| formula | space group | system | theory | remark | (0/1-) CTL above the VBM [eV] |
|---|---|---|---|---|---|
| Ca3Al2N4 | C2/c | Si on N's site | ML-hybrid DFT (HSE06) | further charges may be stable | 1.9 |